Q: What does ML-r²SCAN+U give for Rb7MnCo2Cl13 (Pnma) (at 300 kelvin)?
A: The monoisotopic lattice thermal conductivity is 0.4 W/m-K.